# Predictions of a model fitted to DFT for materials that may not exist (not calculations)

ML-r2SCAN with HSE06 band edges run on RbNdW₂S₈ [Pbcn, orthorhombic], interstitial S (remark: further charges may be stable; 4f levels left out) finished: transition level above valence band (+1/0) = 0.53 eV